# Properties predicted by machine learning

## glassy Se0.41Si0.27As0.27Ge0.05
ML-r2SCAN+rVV10 results
remark: a learned potential made the glass
density ρ: 3.73 g/cm^3

## glassy Ga0.53B0.3Nb0.17O1.67
ML-r2SCAN+rVV10 results
remark: a learned potential made the glass
density ρ: 4.12 g/cm^3